Machine-learning estimates for materials that may not exist:

Q: What does ML-r2SCAN+rVV10 with HSE06 band edges give for rhombohedral Ca2PI(10-14) with a rhombohedral Bi(01-12) overlayer (remark: this method failed a lab check)?
A: The Schottky barrier to the conduction band is 1.20 eV.

Q: What does ML-r2SCAN+rVV10 with HSE06 band edges give for Fm-3m Ag(110) on R-3m KBiS2(10-14) (remark: this method failed a lab check)?
A: The Schottky barrier to the conduction band is -0.10 eV.